1. orthorhombic LaYGa$_2$O$_6$ (Pmc2$_1$): ML-r²SCAN estimated band-gap energy 4.5 eV
2. B3 AlSb(110)/chalcopyrite AgInTe$_2$(110) heterostructure: ML-r2SCAN+rVV10 with HSE06 band edges hole barrier from AlSb into AgInTe$_2$ 0.2 eV
3. SrCa3F8 (I4/mmm): ML-r2SCAN, quasi-harmonic to first order r²SCAN orientation-averaged coefficient of linear thermal expansion at 300 K 18 ppm/°C
4. melt-quenched amorphous Ge$_{23}$Sb$_7$Se$_{70}$ (at.%): ML-r2SCAN+D3 (remark: a learned potential made the glass) estimated band gap excluding tail states 1.7 eV
5. monoclinic Mn$_6$OsSe$_5$ (C2/m): ML-HSE ε$_∞$ 10
6. CH3O7PrS (#78): ML-r2SCAN+rVV10 electron effective mass 7 m0
7. monoclinic Ba$_2$Al$_2$S$_5$ (Pc): ML-r²SCAN E$_{form}$ -1.9 eV atom⁻¹
8. monoclinic Sc$_{10}$V$_{13}$Si$_{27}$ (C2/m): ML-GGA-PBEsol bulk modulus 150 GPa
9. amorphous Y84As16 oxide: an ML model of a learned potential specific mass 4.8 g/cm^3
10. AgCd2GaTe4 (I-42m), (101) surface, from the bulk band edges: ML-HSE IP 5.6 eV
11. rhombohedral Ru$_4$CrMnInGa (R3m): ML-r²SCAN shear elastic modulus 105 GPa
12. tetragonal Ba$_3$AlHTe$_4$(1 0 0) surface (I4/mcm), from the bulk band edges: ML-HSE IP 5.1 eV
13. tetragonal BaHfCo$_3$Pt$_3$ (P4/mmm), V$_{\mathrm{Ba}}$[0] defect, at the Ba-rich extreme: ML-r²SCAN defect formation enthalpy ΔH$_f$ 2.7 eV
14. amorphous Si0.8In0.2O1.9 on Ga2AsP: ML-r2SCAN with hybrid band edges (remark: a learned potential made the glass; this method failed a lab check) conduction band offset (CBO, Si$_{0.8}$In$_{0.2}$O$_{1.9}$ relative to Ga$_2$AsP) 1.4 eV
15. Cd2ZnO3 (Imm2), Cl on O's site: ML-HSE (remark: further charges may be stable) E(0/+) - E$_{VBM}$ 1.2 eV
16. P4/nmm CaHI(001) on Fd-3m Ge(110): ML-r2SCAN+rVV10 (remark: this method failed a lab check) separation work 0.2 J m⁻²
17. melt-quenched amorphous (SiO$_2$)$_{0.8}$(Al$_2$O$_3$)$_{0.081}$(TiO$_2$)$_{0.119}$: ML-r²SCAN (remark: a learned potential made the glass) estimated electronic band gap taking tail states into account 3.4 eV
18. triclinic Y$_{13}$Ag$_2$(1 0 1) surface (P$\bar{1}$): ML-r²SCAN adsorption energy E$_{ads}$ of H at the r2SCAN level -1.2 eV
19. monoclinic KTlHg$_2$Cl$_6$ (C2/c): ML-HSE estimated band-gap energy 3.7 eV
20. ScAl4As3Se (P-6c2), (0001) surface: ML-r²SCAN adsorption energy E$_{ads}$ of O at the r2SCAN level -1.1 eV
21. orthorhombic Ba$_3$Na$_3$TiCuO$_7$ (Pba2): ML-r²SCAN hole mass 12 m0
22. Ga2TeS2 (I41md): ML-r2SCAN and r2SCAN+rVV10 ε$_∞$ 5.9
23. fcc Ga, dilute limit of Ir doping: ML-r²SCAN heat of solution ΔH$_{sol}$ from the pure element -0.9 eV
24. Ba4Mn3ThO12 (R3m), (11-20) surface, from the bulk band edges: ML-r2SCAN+U IP 5.8 eV
25. SP2 (P43212), (111) surface: ML-r²SCAN IP 5.5 eV
26. SrAl2O4 (Pnma), N on O's site: an ML model of the study of a defect (r2SCAN, against HSE06's band edges) (remark: further charges may be stable) ΔH$_f$ of the defect at E$_F$ = E$_{VBM}$ + E$_g$/2 in its most favorable growth limit 1.5 eV
27. orthorhombic BaTlYS$_3$(0 1 0) surface (Cmcm), from the bulk band edges: ML-r²SCAN IP 4.5 eV
28. trigonal Rh$_6$Sn$_5$Sb (P3): ML-r²SCAN shear elastic modulus 58 GPa
29. Pt(001) coating on TaN(001) (rock salt structure): ML-r2SCAN+rVV10 (remark: this method failed a lab check) ideal work of separation (W$_{sep}$) 4.3 J m⁻²
30. rhombohedral KDyS$_2$ (R$\bar{3}$m), Cl$_{\mathrm{S}}$ defect: ML-r2SCAN+rVV10 with HSE06 band edges (remark: further charges may be stable; 4f levels left out) E(0/+) - E$_{VBM}$ 3.2 eV
31. rhombohedral NaZnHSe (R$\bar{3}$m), V$_{\mathrm{Se}}$ defect, at the allowed chemical potentials that minimize its formation energy: ML-r2SCAN with HSE06 band edges (remark: further charges may be stable) ΔH$_f$ (E$_F$ = E$_{VBM}$ + E$_g$/2) 1.7 eV
32. orthorhombic Y$_5$ScZn$_4$ (Pmmm): ML-r²SCAN estimated band-gap energy 0.0 eV